Machine-learning estimates for known or invented materials:

[ML-r²SCAN] amorphous B0.5Co0.47Y0.03 (remark: a learned potential made the glass): formation energy = -0.07 eV per atom